Machine-learning estimates, not calculations

* HfZrO4 in Pc, nearest-neighbor pair of Re substituting for Hf and N replacing an O atom, an ordered alloy: ML-estimated HSE06 neutral-state association energy 2.51 eV
* 2H-WSe2, Li replacing a W atom paired with an O atom occupying a Se site: estimated HSE06 binding energy of the -3 complex 0.61 eV
* 3C-GaP, Be on Ga's site next to In on Ga's site: ML-HSE06 binding energy (positive if they attract) (Fermi level at the valence band's top) 0.05 eV
* ferroelectric orthorhombic HfO2, Se substituting for O paired with Te replacing an O atom: ML-estimated HSE06 binding energy with pair and constituents neutral 0.56 eV
* zincite (ZnO), 1NN complex of N on the O sublattice with substitutional Y on the Zn site: estimated HSE06 binding energy (positive if they attract) (between neutral defects) 1.81 eV
* fluorite CaF2, oxygen replacing a fluorine atom paired with a missing fluorine atom: surrogate HSE06 energy gain upon O_F(+1) + v_F(+1) → O_F–v_F(+2) -0.31 eV
* α-quartz GeO2 in P3121, 1NN complex of one Y atom in place of a host Ge atom with the Li_Ge substitutional defect: ML-predicted HSE06 binding energy (attraction positive) for Li_Ge(-3) + Y_Ge(-1) → Li_Ge–Y_Ge(-4) -1.59 eV
* InGaZnO4 in P2/m, beryllium on the zinc site paired with lithium substituting for zinc, an ordered alloy: ML-HSE06 binding energy (positive if they attract) (between neutral defects) 0.27 eV
* beta-Ga2O3, nearest-neighbour pair of Ca on the Ga sublattice and La substituting for Ga: estimated HSE06 defect-pair binding energy for Ca_Ga(-1) + La_Ga(0) → Ca_Ga–La_Ga(-1) 0.04 eV
* β-Si3N4, As_Si-Nb_Si pair: ML-HSE06 reaction energy gain for As_Si(-1) + Nb_Si(0) → As_Si–Nb_Si(-1) 0.94 eV
* cubic Y2O3, C at an O site next to N in place of one O atom: ML-estimated HSE06 E_B (neutral) 2.51 eV
* α-Al2O3 in R-3c, Ba_Al substitutional defect as a nearest neighbour of Zr on the Al sublattice: estimated HSE06 binding energy (positive if they attract) (Fermi level at the valence band's top) -0.09 eV